Calculated results with some random noise added

Compound, Symmetry, Case, Theory, Remark, Result
low quartz (silicon dioxide), -, pair made of a vacant Si site and H at an interstitial site, approximate HSE, v_Si–H_i(-3) may not be converged, transition level ε(2−/3−) measured from the VBM 4.68 eV
monoclinic hafnia, -, pair made of La substituting for Hf and Sr substituting for Hf, approximate HSE, the host may rearrange around La_Hf–Sr_Hf(-1), transition level ε(−/3−) measured from the VBM 1.3 eV
β-Ga2O3, C2/m, Ge on Ga's site next to interstitial H, approximate HSE, -, transition level ε(2+/0) measured from the VBM 3.84 eV
alpha-Al2O3, R-3c, La on Al's site next to interstitial Cu, approximate HSE, La_Al–Cu_i(+2) is lower with its parts further apart, transition level ε(2+/+) measured from the VBM 2.88 eV